Learned estimates of DFT results for known or invented materials (not simulated directly)

Q: What does ML-r2SCAN meta-GGA give for the (010) surface of Ca₂MgSc₂SnO₈ (P2₁/c)?
A: The IP is 5.94 eV.

Q: What does ML-HSE06 hybrid DFT give for a substitutional vanadium impurity at the As site in HfAs₂O₇ (Pa3̄) (remark: further charges may be stable)?
A: The acceptor level (1-/0) above Ev is 4.15 eV.

Task: estimate the ML-r2SCAN meta-GGA result for La₂ZnS₄ (P4/ncc) (at a temperature of 300 K).
Answer: lattice thermal conductivity κl in the absence of isotopic disorder 2.14 W/m·K

Q: What does ML-r²SCAN+rVV10 give for Y₆Sc₄Se₅S₅ (P6₃22)?
A: The bulk modulus B0 is 91 GPa.

Q: What does ML-r²SCAN+rVV10 with HSE06 band edges give for a NbRu(110) [P4/mmm] contact to HgI₂(001) [P4₂/nmc] (remark: this method failed a lab check)?
A: The electron injection barrier is 0.23 eV.

Q: What does ML-r2SCAN meta-GGA give for Hf₃Sc/HfSiO₄, with 7 O/nm² at the interface (remark: a learned potential made the glass)?
A: The work of separation W_sep without relaxation is 2.24 J/m^2.

Task: estimate the ML-r²SCAN+rVV10 result for amorphous Ti51Cu27Zn22 oxide (remark: a learned potential made the glass).
Answer: mass density (ρ) 4.70 g/cc

Q: What does ML-r2SCAN meta-GGA give for the (111̄) surface of Cu₂Si₂AsP₃ (C2)?
A: The E_surf is 0.77 J/m^2.

Q: What does ML-r²SCAN+rVV10 with HSE06 band edges give for K vacancy in K2Ba3MgPa2Se10 (Immm) (remark: further charges may be stable)?
A: The acceptor level (1-/0) above Ev is 0.40 eV.

Q: What does ML-r²SCAN+rVV10 give for P₆H₅I₉O₄₀ (I4̄m2)?
A: The estimated band gap is 2.98 eV.

Q: What does ML-r²SCAN with HSE06's shift give for amorphous Zr₀.₈₁Nb₀.₁₉Ox (remark: a learned potential made the glass; this method failed a lab check)?
A: The estimated Tauc gap is 4.46 eV.

Q: What does ML-HSE06 hybrid DFT give for Hg₂Zn₂Te₃Se (C2)?
A: The high-frequency dielectric constant is 8.9.